A fitted model's guesses for possibly hypothetical materials:

We ran ML-r²SCAN+U and HSE06 on Li2 Ni3 O8 Rh1 (#12) and found that its strongest infrared line is 526 cm-1.
When O6 Sb2 Sc1 Y1 (#146) is calculated with ML-r²SCAN, the strongest infrared line is 423 cm-1.
When Ca5Cd2Ni2AsO13F (P21/m) is calculated with ML-r²SCAN+U and HSE06, the strongest infrared line is 576 cm-1.
When SiH28C31N4O9 (#2) is calculated with ML-r²SCAN, the strongest infrared line is 2102 cm-1.